Surrogate-model predictions

Calculations on the TaN-terminated ε-Fe2N-structured Ta2N (−12−11)–CuAu (101) interface with estimated r2SCAN+rVV10 (remark: this method has passed no lab check, and failed one on pairs that react) yield a work of separation of 3.1 J m-2.

Calculations on WTe2 (001) (Pmn21) on W5Si3 (110) (I4/mcm) with estimated r2SCAN+rVV10 yield a work of separation of 1.1 J m-2.

Calculations on BaSe (100) (Fm-3m) on CaO2 (001) (I4/mmm) with estimated r2SCAN+rVV10 yield a work of separation of 0.6 J m-2.

Calculations on Pmmn RuB2(100) on R-3m Sr2NI(0001) with estimated r2SCAN+rVV10 (remark: this method failed a lab check: work of separation) yield a work of separation of 0.4 J m-2.

Calculations on AuSn4 (001) (Ccce) on Si (111) (Fd-3m) with estimated r2SCAN+rVV10 (remark: this method failed a lab check: work of separation) yield a work of separation of 2 J m-2.

Calculations on HfO2 (010) (Pbca) on KLaO2 (10-14) (R-3m) with estimated r2SCAN+rVV10 yield a work of separation of 1.9 J m-2.

Calculations on PtGe2 (101) (Pnnm) on YCuS2 (100) (Pnma) with estimated r2SCAN+rVV10 (remark: this method failed a lab check: work of separation) yield a work of separation of 0.8 J m-2.

Calculations on Nb3Ge (111) (Pm-3n) on SrMg2Sb2 (0001) (P-3m1) with estimated r2SCAN+rVV10 (remark: this method failed a lab check: work of separation) yield a work of separation of 1.8 J m-2.